Estimates, from a fitted model

For each compound: ML-estimated Debye temperature [kelvin]; ML-estimated volume per atom [Å³]; ML-estimated highest phonon frequency [THz]; ML-estimated shear modulus [GPa]; ML-estimated bulk modulus K [GPa]
Os1 Si3 Sr1, 341, 18.24, 12.6, 57, 105
Al2Sn3B6, 491, 13.32, 24.7, 77, 118
Cu2 Nd1 Si2, 417, 16.34, 12.4, 72, 109
O5 Sn1 Te1 (C2/c), 475, 11.74, 25.8, 82, 146
Er2 Gd6 O19 Y2 Zr2, 440, 13.96, 21.9, 79, 152
Ba1 Ni1 Si3, 417, 18.64, 10.6, 56, 80
Ag12 Bi4 Se13, 129, 24.2, 5.84, 9.5, 33.3
Rh0.74Pb2.26, 138, 24.3, 4.83, 19.7, 62
KSc0.8In0.2CO5Ag2, 287, 14.11, 40.5, 24.6, 72
Sr2BaTe0.42W0.58O6, 348, 15.40, 24.4, 45.3, 104
Ca1 N1 Na1, 469, 16.92, 13.0, 37.0, 66
Ca1 Ge3 K4 O9, 362, 16.35, 25.3, 26.0, 55
Ge1 P1 Pd1, 352, 16.52, 11.7, 58, 120
Ho5Mg3, 205, 28.2, 5.95, 22.0, 43.3
Ca1 Pt2 Sb2, 170, 21.9, 5.94, 18.3, 100
In6 Nb6 Ti1, 313, 19.63, 8.14, 65, 131
Cs0.93Mo2.8Ti0.2Se3, 178, 25.3, 10.5, 15.9, 28.8
ZrIn0.79As0.61Se0.5, 258, 21.4, 7.71, 47.0, 86
B0.99Ga0.01, 1345, 7.62, 35.2, 189, 203
Nb0.3H0.7Ge2, 348, 15.90, 26.0, 47.4, 70
Mn0.1Ni0.9, 447, 11.18, 8.83, 86, 180
MnF2Al, 426, 12.92, 15.3, 39.2, 72
Al8 Cr4 Lu1, 501, 15.58, 11.7, 77, 110
Ca1 Fe3 Rh1, 323, 15.65, 8.79, 46.9, 103
Hg1 O24 Ti4 V6, 427, 13.47, 30.1, 39.5, 87
Im-3m V0.11Nb0.89, 270, 17.68, 7.12, 36.9, 166
Ce1 W13 (Fm-3c), 309, 16.74, 8.73, 116, 277
Cu2SiP2H10O14, 477, 9.08, 98.4, 28.1, 49.2
C1 Li2 Pt3, 220, 12.93, 23.0, 46.3, 152
B2 Pd2 Sr1, 326, 15.46, 21.2, 52, 113
Al4 Nd1 P12, 459, 18.79, 14.7, 48.6, 74
Cd2 I2 O7, 237, 15.56, 22.3, 20.6, 46.6